Learned estimates of DFT results for real and hypothetical materials (not first-principles results).

compound & symmetry & functional & longitudinal speed of sound [km/s] \\
\hline
intermetallic Ti$_{4}$Co$_{7}$Sn$_{6}$ & P2$_{1}$2$_{1}$2, #18 & ML-r²SCAN & 5.20 \\
Tl$_{2}$Ni(CO)$_{4}$ & P2$_{1}$/c, #14 & ML-r²SCAN & 2.42 \\
Zr$_{2}$MnB$_{6}$ (zirconium manganese boride) & P6/mmm, #191 & ML-r²SCAN & 9.26 \\
intermetallic Sr$_{6}$YCu$_{3}$Pd & P$\bar{3}$m1, #164 & ML-r²SCAN & 3.06 \\
Hf$_{5}$Nb$_{2}$AlGeSb$_{2}$ & P2$_{1}$/m, #11 & ML-r²SCAN & 4.68 \\
B12H12Cu3N8 & P-1 & ML-r2SCAN+rVV10 & 4.86 \\
SrNiSi (strontium nickel silicide) & P2$_{1}$3, #198 & ML-r²SCAN & 5.09 \\
MgMo2O2(PO4)2 & P1 & ML-r2SCAN+U & 6.44 \\
TmMo$_{2}$P$_{2}$ (thulium molybdenum phosphide) & I4/mmm, #139 & ML-r²SCAN & 5.69 \\
Sr2Ir & P-3m1 & ML-r²SCAN & 2.46 \\
Ba2CaV2O8 & R-3m & ML-r²SCAN & 5.20 \\
Ga4Al & P213 & ML-r²SCAN & 3.89 \\
Ni$_{5}$V(AsBa$_{4}$)$_{2}$F$_{2}$ & P2$_{1}$/c, #14 & ML-r2SCAN+U & 3.29 \\
intermetallic LaRh$_{5}$ & P6/mmm, #191 & ML-r²SCAN & 5.08 \\
HoMgAs & P-62m & ML-r²SCAN & 4.63 \\
Mg$_{4}$P$_{6}$SeN$_{12}$ & I$\bar{4}$, #82 & ML-r²SCAN & 9.04 \\